Properties predicted by machine learning for possibly hypothetical materials (not simulated directly):

Crystal, Space group, System, Functional, Remark, (+/0) thermodynamic transition level above the valence band edge [eV]
SrS, Fm3̄m, La replacing Sr, ML-HSE06, further charges may be stable, 3.44